The ML-estimated band-gap energy exhibited by Yb2SrS6Ge is 2.4 eV.